Estimated by a model fitted to DFT

At the surrogate HSE06 level, the Be_Hf-F_O pair in monoclinic HfO2 shows a binding energy (positive if they attract) (between neutral defects) of 4.92 eV.
According to estimated HSE06, the Ge monovacancy in the first coordination shell of Mn at a site normally held by Ge in α-quartz GeO2 has a binding energy of the complex formed via Mn_Ge(0) + v_Ge(-1) → Mn_Ge–v_Ge(-1) of 2.28 eV.
At the estimated HSE06 level, a complex of a rhenium atom occupying a silicon site and selenium replacing an oxygen atom in α-quartz SiO2 shows a charge-conserving binding energy for Re_Si(+1) + Se_O(0) → Re_Si–Se_O(+1) of 0.89 eV.
According to ML-HSE06, a nearest-neighbor pair of a missing O atom and substitutional Hf on the In sublattice in bixbyite In2O3 has a binding energy (positive if they attract) (Hf_In(+1) + v_O(+1) + e⁻ → Hf_In–v_O(+1)) of -0.56 eV.
According to surrogate hybrid DFT (HSE06), Se on the O site complexed with an interstitial vanadium atom in monoclinic Ga₂O₃ has a complex binding energy (positive means attraction) for EF = Ev + Eg/2 of 0.03 eV.
At the surrogate HSE06 level, a Li_i interstitial beside a Be_i interstitial in cubic Y2O3 in Ia-3 shows a defect-pair binding energy for Be_i(0) + Li_i(-1) → Be_i–Li_i(-1) of 0.29 eV.
According to estimated HSE06, fluorine substituting for carbon beside a F_C substitution in 4H-SiC has a binding energy of the complex formed via F_C(+1) + F_C(+1) → F_C–F_C(+2) of 0.93 eV.
According to ML-estimated HSE06 hybrid DFT, the Si self-interstitial next to vanadium in an interstitial position in Si (silicon) has a pairing energy for Si(i)^{0} + vanadium(i)^{0} ⇌ (Si(i)-vanadium(i))^{0} (> 0 is attractive) of 2.46 eV.
According to estimated HSE06, the nearest-neighbour configuration of the Cr interstitial and one Ta atom in place of a host Ga atom in α-GaN has a binding energy (positive if they attract) (between neutral defects) of 1.12 eV.
According to ML-HSE06, the nearest-neighbour pair of As substituting for Hf and Sb occupying one Zr site in Hf0.5Zr0.5O2 in hafnia's polar orthorhombic form, with Hf and Zr in alternate (001) planes has a binding energy with the Fermi level at mid-gap of 0.16 eV.
At the ML-HSE06 level, Cu on Ga's site next to interstitial F in zinc-blende GaAs in F-43m shows a binding energy for Cu_Ga(-1) + F_i(+1) → Cu_Ga–F_i(0) of 0.58 eV.
According to ML-HSE06, the nearest-neighbour pair of the Ti_Al substitutional defect and C occupying one O site in theta-Al2O3 has a binding energy (positive if they attract) (C_O(+2) + Ti_Al(+1) → C_O–Ti_Al(+3)) of -0.79 eV.
At the ML-predicted HSE06 level, a Se_S substitution paired with interstitial S in bulk 2H-MoS2 shows an equilibrium binding energy at the valence band's top of -0.04 eV.
At the estimated HSE06 level, a complex of the Ta-on-Zr substitution and an extra Be atom between lattice sites at nearest-neighbour separation in monoclinic ZrO2 shows a binding energy (positive if they attract) (Fermi level at the conduction band's bottom) of 0.48 eV.
According to surrogate HSE06, a complex of K at an interstitial site and an interstitial Co atom at nearest-neighbour separation in cubic diamond (C) has an energy released by the reaction Co_i(-1) + K_i(+1) + e⁻ → Co_i–K_i(-1) of 2.04 eV.
At the ML-HSE06 level, a complex of Ta substituting for Zr and a vacancy on the Si site in ZrSiO4 in I41/amd shows a pair binding energy at total charge 0 of 1.09 eV.
At the estimated HSE06 level, Si on Ge's site next to interstitial Ge in germanium shows a binding energy of the pair in charge state +2 of 0.26 eV.
According to ML-HSE06 hybrid DFT, a Ca atom occupying an In lattice site complexed with the vanadium interstitial in zinc-blende InP in F-43m, #216 has a pair binding energy (positive if bound) for E_F at the CBM of 0.53 eV.
At the surrogate HSE06 level, the Te-on-N substitution paired with C at a site normally held by Si at nearest-neighbour distance in β-Si3N4 shows a binding energy for C_Si(-2) + Te_N(-1) → C_Si–Te_N(-3) of 3.66 eV.
According to ML-predicted HSE06, Ag on Ce's site next to a vacancy of Ce in fluorite CeO2 has a charge-conserving binding energy for Ag_Ce(-3) + v_Ce(-2) → Ag_Ce–v_Ce(-5) of 0.21 eV.
According to estimated HSE06, Al on the Zn sublattice paired with Ta on the In sublattice at nearest-neighbour distance in InGaZnO4 in P2/m (an ordered alloy) has an equilibrium binding energy at the conduction band's bottom of -0.5 eV.
According to surrogate HSE06, substitutional As on the Be sublattice next to S at an O site in wurtzite BeO in P63mc has a fixed-charge binding energy (q = +3) of 0.86 eV.
According to ML-estimated HSE06, the Sc_Si-Si_i complex in Si2N2O in Cmc21 has a binding energy in the neutral charge state of 4 eV.
According to surrogate HSE06, a complex of C substituting for N and Ge on the B site in cubic BN has an energy gain upon C_N(-1) + Ge_B(+1) → C_N–Ge_B(0) of 1.26 eV.